Calculated results with some random noise added

Q: What does approximate HSE06 give for the N_Se substitutional defect and the W vacancy side by side in bulk 2H-WSe2?
A: The binding energy (positive if they attract) (N_Se(-1) + v_W(-2) → N_Se–v_W(-3)) is -0.72 eV.

Task: estimate the approximate HSE06 result for the Li_Ga-O_N pair in wurtzite GaN [P63mc].
Answer: pair binding energy at total charge 0 1.13 eV

Task: estimate the approximate HSE06 result for the Al-on-Zr substitution and the Ga_Hf substitutional defect side by side in Hf0.5Zr0.5O2 in hafnia's polar orthorhombic form, with Hf and Zr in alternate (001) planes.
Answer: binding energy (positive if they attract) (Al_Zr(-1) + Ga_Hf(-1) → Al_Zr–Ga_Hf(-2)) 0.29 eV

Task: estimate the approximate HSE06 result for N on the O sublattice as a nearest neighbour of a vacancy left by a missing La atom in hexagonal La2O3 [P-3m1] (remark: N_O(+4) may not be converged).
Answer: pair binding energy (N_O(+4) + v_La(-3) → N_O–v_La(+1)) 3.79 eV